beta-Ca3Al2N4, Mn replacing Al (MnAl) | ML-DD-RSH-CAM (remark: further charges may be stable) | (0/+1) level relative to the valence band maximum: 1.38 eV
I-42m Cu2CdSnS4(001) on Fm-3m GeTe(100) | ML-r²SCAN+rVV10 (remark: this method failed a lab check) | work of separation W_sep: 0.52 J/m^2
Co1 Hf2 in I4/mmm, No. 139, (103)-oriented surface | ML-r²SCAN+rVV10 | electron work function: 4.19 eV
Hf3ZrSe8 in I4/m, (110) surface | ML-r²SCAN | VBM depth below vacuum: 5.84 eV
C1 K1 O5 Pa1 in P63/mmc, No. 194 | ML-r²SCAN | electron effective mass m*: 20.7 m_0
Ag1 Ba5 Pd1 in P21/m, No. 11, (10-1)-oriented surface | ML-r²SCAN | electron work function: 2.31 eV
Fe(110)/SrF2(110) interface | ML-r²SCAN+rVV10 with HSE06 band edges | Schottky barrier height for electrons: 3.24 eV
amorphous 63.2ZrO2·17Ta2O5·12.9HfO2·7SiO2 | ML-r²SCAN+rVV10 (remark: a learned potential made the glass) | mass density: 6.53 g cm⁻³